## amorphous SiO2–Al2O3–B2O3 (74.2 mol% SiO2, 13.8 mol% Al2O3, 11.9 mol% B2O3)
ML-r2SCAN+rVV10 results
remark: a learned potential made the glass
volumetric mass density: 2.24 g/cm3

## ZrTa2Zn2O9 (Cc), temperature: 300 K
ML-r2SCAN results
isotopically pure lattice thermal conductivity: 2.79 W/(m·K)